# Neural-network predictions for real and hypothetical materials (not calculations)

[ML-DFT-r2SCAN] amorphous Si82Y18 oxynitride with 35% N (remark: a learned potential made the glass): formation energy = -2.33 eV/atom
[ML-DFT-r2SCAN] La3Cu4P4 (Immm), (107) surface: surface energy = 0.92 J/m²